Surrogate-model predictions

cubic ScPtSb(110) with a tetragonal ZnGeP2(110) overlayer / ML-r2SCAN+rVV10 / work of separation: 1.5 J m⁻²